Machine-learning estimates, not calculations

| Compound | Symmetry | Case | Theory | Result |
|---|---|---|---|---|
| w-AlN | - | (Zn_Al + Si_Al) complex | ML-predicted HSE06 | E_bind (isolated defects minus complex) for Si_Al^• + Zn_Al′ -> (Si_Al-Zn_Al)^× 0.64 eV |
| 4H-SiC | P6_3mc, hexagonal | (Li_C + Be_Si) complex | surrogate HSE06 | E_bind (isolated defects minus complex) for neutral defects 3.81 eV |
| InGaZnO4 | P2/m, monoclinic | (Y_In + Na_Ga) complex, compositionally ordered alloy | estimated HSE06 | E_bind (isolated defects minus complex) for Na_Ga′ + Y_In^× -> (Na_Ga-Y_In)′ 0.09 eV |
| β-Si3N4 | P63/m | Hf on Si's site next to Y on Si's site | surrogate HSE06 | E_bind (isolated defects minus complex) for E_F at the VBM 0.39 eV |